Estimates, from a fitted model

For each compound: ML-estimated a-axis length [angstroms]; ML-estimated average atomic volume [Å³]
Ba3Mn2Ge3O12 (Ia-3d) is 11.3 14.6
tetragonal NdGa2IO4 (P4/mmm) is 4.65 16.5
hexagonal Nd2Zn3Cu9Sb7 (P-6) is 8.5 19.0
hexagonal KNd2 (P63/mmc) is 7.0 45
tetragonal Al0.908Sn0.041Ti0.779Nb0.272 (P4/mmm) is 4.00 16.6
KCa2V3O10 (P4/mmm) is 8.9 15.1
C15F15FeN9Sb3 (P63/m) is 11.1 16.4
hexagonal KNbSi2 (P63/mmc) is 5.42 22